Properties predicted by machine learning for materials that may not exist (not simulated directly).

Calculations on GaPd4Au2 (space group C2/m) with ML-r2SCAN yield an imaginary part of the interband dielectric function at 1.5 eV of 23.7.
Calculations on In0.5Al0.5As/In0.375Ga0.625As0.625P0.375 on GaAs(001) with ML-HSE06 with spin–orbit coupling yield a predicted Eg(In0.375Ga0.625As0.625P0.375) of 1.25 eV.
Calculations on Sr3TmTh3BN8 (space group P-1) with ML-r2SCAN yield a F_vib(50 K) of 57.4 meV/atom.
Calculations on PtPdRuNb (space group Pmmm) with ML-r2SCAN yield a fraction of daylight transmitted by a 10-nm-thick film of 8.66 %.
Calculations on LaNi4Mg3 (space group Pmmm) with ML-r2SCAN yield a reflectivity at 650 nm of 61.0 %.
With ML-r2SCAN, we obtain for ZnPd2ScLa (space group I-4m2) (remark: probably metallic, and in good metals electrons carry most of the heat) a κ_min of 0.494 W/m-K.
Calculations on VSrF5 (001) (space group C2/c) (from the bulk band edges) with ML-HSE06 yield an electron affinity (EA) of 3.48 eV.
With ML-r2SCAN, we obtain for SrCdSiO4 (space group P2_12_12_1) a r2SCAN Eg w/o SOC of 3.48 eV.